Task: estimate the ML-r²SCAN+rVV10 result for CoAl(100)/TiC(100).
Answer: contact potential -0.2 eV

Task: estimate the ML-r²SCAN result for AlGaCuS4 (Fd-3m).
Answer: resistivity times mean free path 32 ×10⁻¹⁶ Ω m²